Surrogate-model predictions

Crystal & Functional & Remark & Result \\
\hline
F-43m CuI(110) on R-3m RbSmS2(10-14) & ML-predicted r²SCAN+rVV10 & - & separation work 0.51 J/m² \\
Ta2AlC(0001)/titanium diantimonide (112) interface & ML-predicted r²SCAN+rVV10 & - & separation work 3.78 J/m² \\
ScAuSn(110)/gallium arsenide (110) interface & ML-predicted r²SCAN+rVV10 & - & separation work 1.4 J/m² \\
BiAlO3(11-20)/Ga2AsP(100) [zincblende (110)] interface & ML-predicted r²SCAN+rVV10 & - & separation work 1.52 J/m² \\
P63/mmc Nb2AlC(0001) on Pmmn RuB2(110) & ML-predicted r²SCAN+rVV10 & - & separation work 5.66 J/m² \\
fcc cobalt(110)/pentaniobium trisilicide (110) interface & ML-predicted r²SCAN+rVV10 & - & separation work 4.31 J/m² \\
Pm-3m Ba3SnO(100) on Pm-3m HfRu(111) & ML-predicted r²SCAN+rVV10 & - & separation work 2.47 J/m² \\
Im-3m W(110) on Fm-3m ScAs(100) & ML-predicted r²SCAN+rVV10 & - & separation work 2.83 J/m² \\
Sb2Te(0001)/palladium thiophosphate (0001) interface & ML-predicted r²SCAN+rVV10 & this method failed a lab check: work of separation & separation work 0.15 J/m² \\
scandium fluoride (110)/perovskite calcium stannate (100) interface & ML-predicted r²SCAN+rVV10 & - & separation work 2.46 J/m² \\
Co2Al9(001)/lead chloride (100) interface & ML-predicted r²SCAN+rVV10 & this method failed a lab check: work of separation & separation work 0.79 J/m² \\
FeNi3(110)/indium fluoride (01-12) interface & ML-predicted r²SCAN+rVV10 & this method failed a lab check: work of separation & separation work 1.35 J/m² \\
titanium diantimonide (110)/ruthenium diboride (001) interface & ML-predicted r²SCAN+rVV10 & - & separation work 3.02 J/m² \\
P-3m1 PtSe2(0001) on Fd-3m Si(100) & ML-predicted r²SCAN+rVV10 & this method failed a lab check: work of separation & separation work 1.03 J/m² \\
platinum(110)/YAg(110) interface & ML-predicted r²SCAN+rVV10 & - & separation work 4.58 J/m² \\
YGa2(10-11)/TmMg(100) interface & ML-predicted r²SCAN+rVV10 & - & separation work 2.38 J/m² \\
Pm-3m TbMg(110) on Fd-3m SrPd2(110) & ML-predicted r²SCAN+rVV10 & - & separation work 2.57 J/m² \\
Mo3Ge(100)/potassium hexachloropalladate(IV) (100) interface & ML-predicted r²SCAN+rVV10 & this method failed a lab check: work of separation & separation work 2.17 J/m² \\
PdHg(101)/NdGa2(0001) interface & ML-predicted r²SCAN+rVV10 & - & separation work 2.47 J/m² \\
Pm-3m LuPd(110) on Fddd TiGe2(010) & ML-predicted r²SCAN+rVV10 & - & separation work 2.33 J/m² \\
Pt3Si(11-1)/gallium phosphate (10-10) interface & ML-predicted r²SCAN+rVV10 & this method failed a lab check: work of separation & separation work 0.74 J/m² \\
lead fluoride (110) with an antimony(0001) overlayer & ML-predicted r²SCAN+rVV10 & this method failed a lab check: a work of adhesion's change between two substrates & ideal work of separation (W_sep) 0.23 J/m² \\
Hf5Ge3(10-10)/nickel disilicide (110) interface & ML-predicted r²SCAN+rVV10 & - & separation work 3.73 J/m² \\
hafnium tritelluride (001)/lanthanum indate (001) interface & ML-predicted r²SCAN+rVV10 & this method failed a lab check: work of separation & separation work 0.58 J/m² \\
C-terminated Ti3AlC(111) with a barium(110) overlayer & ML-predicted r²SCAN+rVV10 & this method has passed no lab check, and failed one on pairs that react & ideal work of separation (W_sep) 2.08 J/m² \\
PtSn(10-10)/calcium(110) interface & ML-predicted r²SCAN+rVV10 & - & separation work 2.81 J/m² \\
Cu2CdSiTe4(001)/gadolinium indate (10-10) interface & ML-predicted r²SCAN+rVV10 & - & separation work 0.71 J/m² \\
P21/m TaS3(10-1) on I4/mcm Co2B(101) & ML-predicted r²SCAN+rVV10 & - & separation work 1.51 J/m² \\
niobium-tin(100)/niobium ditelluride (20-1) interface & ML-predicted r²SCAN+rVV10 & - & separation work 1.87 J/m² \\
vanadium nitride (110) with a rhodium(111) overlayer & ML-predicted r²SCAN+rVV10 & this method has passed no lab check, and failed one on pairs that react & ideal work of separation (W_sep) 4.14 J/m² \\
Fm-3m Co(100) on Pnna GeAsSe(001) & ML-predicted r²SCAN+rVV10 & this method failed a lab check: work of separation & separation work 2.03 J/m² \\
zinc blende-type silicon carbide (110) with an yttrium(0001) overlayer & ML-predicted r²SCAN+rVV10 & this method failed its lab check & ideal work of separation (W_sep) 3.55 J/m² \\